Properties predicted by machine learning for materials that may not exist (not simulated directly)

Calculations on NaTl3InICl5 (space group P-3m1) with ML-r²SCAN+rVV10 yield a conduction-band density-of-states effective mass of 0.81 m₀. Calculations on monoclinic barium metavanadate (BaV2O6) (space group P2_1/c, no. 14) with ML-r2SCAN yield a conduction-band density-of-states effective mass of 5.0 m₀. Calculations on orthorhombic Y12B2Pd3S24 (space group Cmcm, no. 63) with ML-r2SCAN yield a conduction-band density-of-states effective mass of 2.7 m₀. With ML-r2SCAN, we obtain for NaSrScF6 (space group P3) a conduction-band density-of-states effective mass of 25.8 m₀. With ML-r²SCAN+rVV10, we obtain for CH4SrN6O4 (space group P-1) a conduction-band density-of-states effective mass of 10.8 m₀. Calculations on orthorhombic Ca4YPa2BiO12 (space group Ama2, no. 40) with ML-r2SCAN yield a conduction-band density-of-states effective mass of 12.6 m₀. Calculations on K3Sc3ZrS8 (space group R-3m) with ML-r²SCAN+rVV10 yield a conduction-band density-of-states effective mass of 1.26 m₀. With ML-r2SCAN, we obtain for monoclinic potassium lanthanum magnesium oxide (KLa3Mg2O7) (space group C2, no. 5) a conduction-band density-of-states effective mass of 1.15 m₀. With ML-r²SCAN+rVV10, we obtain for monoclinic sodium calcium plutonium bromide (NaCa2PuBr8) (space group P2/m, no. 10) a conduction-band density-of-states effective mass of 15.2 m₀. With ML-r2SCAN, we obtain for triclinic BaMoO3(SeO3) (space group P-1, no. 2) a conduction-band density-of-states effective mass of 7.7 m₀. Calculations on monoclinic Na3La2SbSe6 (space group C2/m, no. 12) with ML-r²SCAN+rVV10 yield a conduction-band density-of-states effective mass of 2.31 m₀. With ML-r2SCAN, we obtain for Er2O2(CN2) (space group P-3m1) a conduction-band density-of-states effective mass of 0.82 m₀. With ML-r²SCAN+U+rVV10, we obtain for V2O3(OH)2 (space group C2/m) a conduction-band density-of-states effective mass of 4.6 m₀. Calculations on tetragonal Na2LiSbS4 (space group I-42m, no. 121) with ML-r²SCAN+rVV10 yield a conduction-band density-of-states effective mass of 1.14 m₀. Calculations on monoclinic thallium chromium fluoride (TlCrF4) (space group C2/c, no. 15) with ML-r²SCAN+U yield a conduction-band density-of-states effective mass of 2.58 m₀. Calculations on cubic praseodymium dititanate (Pr2Ti2O7) (space group Fd-3m, no. 227) with ML-r2SCAN yield a conduction-band density-of-states effective mass of 2.49 m₀. Calculations on monoclinic C14Br10F2P2 (space group P2_1/c, no. 14) with ML-r²SCAN+rVV10 yield a conduction-band density-of-states effective mass of 3.3 m₀. With ML-r²SCAN+rVV10, we obtain for orthorhombic rubidium thallium gold sulfide (RbTlAu2S2) (space group Amm2, no. 38) a conduction-band density-of-states effective mass of 0.74 m₀. Calculations on tetragonal cobalt indium selenide (CoIn2Se4) (space group I-42m, no. 121) with ML-r²SCAN+rVV10 yield a conduction-band density-of-states effective mass of 0.191 m₀. Calculations on rhombohedral yttrium gallium sulfide (Y9Ga5S21) (space group R3, no. 146) with ML-r²SCAN+rVV10 yield a conduction-band density-of-states effective mass of 3.5 m₀. Calculations on cubic strontium zinc tin phosphide (Sr8ZnSn3P8) (space group I2_13, no. 199) with ML-r²SCAN+rVV10 yield a conduction-band density-of-states effective mass of 2.41 m₀. With ML-r²SCAN+rVV10, we obtain for orthorhombic zirconyl oxalate (ZrO(C2O4)) (space group Pnma, no. 62) a conduction-band density-of-states effective mass of 4.0 m₀. Calculations on KAuSe2 (space group R-3m) with ML-r²SCAN+rVV10 yield a conduction-band density-of-states effective mass of 1.66 m₀. With ML-r²SCAN+rVV10, we obtain for monoclinic scandium indium fluoride (ScInF6) (space group C2, no. 5) a conduction-band density-of-states effective mass of 0.74 m₀. With ML-r²SCAN+rVV10, we obtain for cubic C10F10BiN11 (space group Fm-3m, no. 225) a conduction-band density-of-states effective mass of 11.0 m₀. Calculations on triclinic V2H4C3O (space group P-1, no. 2) with ML-r²SCAN+rVV10 yield a conduction-band density-of-states effective mass of 6.1 m₀. With ML-r²SCAN+rVV10, we obtain for tetragonal magnesium indium sulfide (Mg3In2S6) (space group I4/mmm, no. 139) a conduction-band density-of-states effective mass of 0.32 m₀. With ML-r²SCAN+rVV10, we obtain for triclinic P14H10AtN3O4 (space group P-1, no. 2) a conduction-band density-of-states effective mass of 3.7 m₀. Calculations on La3CuSiPd7 (space group P63) with ML-r²SCAN+rVV10 yield a conduction-band density-of-states effective mass of 1.54 m₀. With ML-r²SCAN+rVV10, we obtain for MgS2F10 (space group Ibam) a conduction-band density-of-states effective mass of 4.9 m₀. With ML-r2SCAN, we obtain for orthorhombic strontium calcium germanide (SrCa3Ge2) (space group Pmc2_1, no. 26) a conduction-band density-of-states effective mass of 0.34 m₀. Calculations on tetragonal Sr8Te4SeO3 (space group P4/mmm, no. 123) with ML-r²SCAN+rVV10 yield a conduction-band density-of-states effective mass of 0.58 m₀.